Learned estimates of DFT results for real and hypothetical materials (not simulated directly).

Sr2AuO2Cl (No. 166), (10-11) surface, from the bulk band edges
functional: ML-hybrid DFT (HSE06)
ionization potential (IP): 5.75 eV

LiRhF6 (No. 148), (0001) surface, from the bulk band edges
functional: ML-DFT (r2SCAN)
ionization potential (IP): 8.96 eV

Mn2P2O7 (No. 12), (010) surface, from the bulk band edges
functional: ML-r2SCAN+U
ionization potential (IP): 5.82 eV

Ba6SnNb4O18 (No. 166), (0001) surface, from the bulk band edges
functional: ML-DFT (r2SCAN)
ionization potential (IP): 5.19 eV

TmY15O24 (No. 5), (001) surface, from the bulk band edges
functional: ML-hybrid DFT (HSE06)
remark: 4f levels left out
ionization potential (IP): 5.90 eV

MgB2O4 (No. 111), (221) surface, from the bulk band edges
functional: ML-hybrid DFT (HSE06)
ionization potential (IP): 8.33 eV

Ca5PbSe6 (C2/m), (20-1) surface, from the bulk band edges
functional: ML-DFT (r2SCAN)
ionization potential (IP): 4.80 eV

Gd6MoO12 (R-3), (21-34) surface, from the bulk band edges
functional: ML-DFT (r2SCAN)
ionization potential (IP): 5.45 eV

C14H13N3O3S (No. 4), (10-1) surface, from the bulk band edges
functional: ML-r2SCAN+rVV10
ionization potential (IP): 5.51 eV

Zn3V2TeO10 (No. 14), (10-4) surface, from the bulk band edges
functional: ML-DFT (r2SCAN)
ionization potential (IP): 7.43 eV

Gd2O3 (No. 14), (10-1) surface, from the bulk band edges
functional: ML-DFT (r2SCAN)
ionization potential (IP): 5.48 eV

MgScAlHfO6 (No. 146), (3-1-21) surface, from the bulk band edges
functional: ML-DFT (r2SCAN)
ionization potential (IP): 7.17 eV

Na8Hf2PdO10 (No. 12), (20-1) surface, from the bulk band edges
functional: ML-hybrid DFT (HSE06)
ionization potential (IP): 4.72 eV

Ca4PbSe5 (I4), (001) surface, from the bulk band edges
functional: ML-r2SCAN+rVV10
ionization potential (IP): 4.85 eV

FrNiCl3 (P63/mmc), (11-22) surface, from the bulk band edges
functional: ML-hybrid DFT (HSE06)
ionization potential (IP): 7.50 eV

NaAc4CuO8 (Cmmm), (010) surface, from the bulk band edges
functional: ML-hybrid DFT (HSE06)
ionization potential (IP): 5.06 eV

NdBMoO6 (No. 2), (001) surface, from the bulk band edges
functional: ML-DFT (r2SCAN)
remark: 4f levels left out
ionization potential (IP): 8.46 eV

Cu2ZnO2 (No. 62), (211) surface, from the bulk band edges
functional: ML-hybrid DFT (HSE06)
ionization potential (IP): 5.66 eV

CuSbTeSe (Pnma), (101) surface, from the bulk band edges
functional: ML-r2SCAN+rVV10
ionization potential (IP): 4.70 eV

AgCdInS3 (Cm), (20-1) surface, from the bulk band edges
functional: ML-hybrid DFT (HSE06)
ionization potential (IP): 6.14 eV

V3As2Pt10O30 (No. 160), (11-20) surface, from the bulk band edges
functional: ML-DFT (r2SCAN)
ionization potential (IP): 6.55 eV

Li5NbO5 (C2/m), (001) surface, from the bulk band edges
functional: ML-DFT (r2SCAN)
ionization potential (IP): 4.53 eV

FeAsO4 (No. 88), (001) surface, from the bulk band edges
functional: ML-DFT (r2SCAN)
ionization potential (IP): 8.34 eV

Ca4SiP4 (P-1), (-113) surface, from the bulk band edges
functional: ML-hybrid DFT (HSE06)
ionization potential (IP): 3.98 eV

Mg2C (Fm-3m), (110) surface, from the bulk band edges
functional: ML-hybrid DFT (HSE06)
ionization potential (IP): 4.14 eV

Zn5TeSe4 (No. 119), (001) surface, from the bulk band edges
functional: ML-DFT (r2SCAN)
ionization potential (IP): 5.38 eV

BaZnGe2O6 (No. 15), (110) surface, from the bulk band edges
functional: ML-hybrid DFT (HSE06)
ionization potential (IP): 7.94 eV

Fr2YInCl6 (Fm-3m), (211) surface, from the bulk band edges
functional: ML-r2SCAN+rVV10
ionization potential (IP): 5.64 eV

ScZr3F15 (No. 167), (0001) surface, from the bulk band edges
functional: ML-DFT (r2SCAN)
ionization potential (IP): 11.16 eV

AgMn(TaO4)2 (No. 12), (001) surface, from the bulk band edges
functional: ML-hybrid DFT (HSE06)
ionization potential (IP): 6.51 eV

C17H15BrO2 (No. 4), (201) surface, from the bulk band edges
functional: ML-hybrid DFT (HSE06)
ionization potential (IP): 6.04 eV

SrYAl3O7 (No. 35), (010) surface, from the bulk band edges
functional: ML-DFT (r2SCAN)
ionization potential (IP): 6.17 eV